# Estimates from a network trained on simulations for known or invented materials

ML-r²SCAN gives tetragonal ScAl$_2$Ga [I4mm] a density ρ of 4.07 g/cm^3.